compound	method	remark	dens. [g/cm3]
melt-quenched amorphous SiNbPO<sub>x</sub> (Si:Nb:P = 48:34:18)	ML-r2SCAN+rVV10	a learned potential made the glass	3.0
melt-quenched amorphous Ge–Sb–Te–Se (37 at.% Ge, 16 at.% Sb, 24 at.% Te and 23 at.% Se)	ML-r2SCAN+rVV10	a learned potential made the glass	5.3
a-Y–Cu–Co–Hf (50 at.% Y, 28 at.% Cu, 14 at.% Co and 8 at.% Hf)	ML-r²SCAN	a learned potential made the glass	6.3
amorphous Ga68Zn32 oxide	ML-r2SCAN+rVV10	a learned potential made the glass	5.3